Sr2GeO3 (P63); ML-r²SCAN shifted to the HSE06 gap; n at 589 nm 2.0
LiInP2O7 (P21); ML-GW (G₀W₀@r²SCAN); predicted min. direct gap 7.9 eV
triclinic C₆H₁₈CoSiN₄F₅Sb₂ (P1̄); ML-r²SCAN+rVV10; predicted min. direct gap 2.6 eV
tetragonal NiMg₂Al₂ (I4/mmm); ML-r²SCAN (remark: probably metallic, and in good metals electrons carry most of the heat); amorphous limit of the lattice thermal conductivity 1.1 W m-1 K-1
Sr3Ca3B2N6 (Pcca), at 300 K; ML-r²SCAN; median heat-carrier speed 2.6 km/s
monoclinic ordered Zn₀.₅Hg₀.₅Te₀.₅Se₀.₅ (Cc); ML-r²SCAN+rVV10 and r²SCAN; effective longitudinal optical phonon frequency 16 meV
monoclinic C₁₇H₁₁BrO₂ (P2₁); ML-HSE; predicted SOC-corrected band gap 3.2 eV
trigonal Rb₃MgNi₂F₉ (P3̄m1); ML-r²SCAN+U shifted to the HSE06 gap; photon energy hν at the 1 per micron onset of direct absorption 6.8 eV